Learned estimates of DFT results for possibly hypothetical materials (not calculations).

Q: What does ML-DFT (r2SCAN) give for a neutral Br vacancy in HgCd3Sb2Br2 (space group Pmma) (Br-rich)?
A: The defect formation energy is 2.52 eV.

Task: estimate the ML-r2SCAN+rVV10 result for Bi2Ga4Ba (space group C2/m).
Answer: intraband plasma frequency 3.85 eV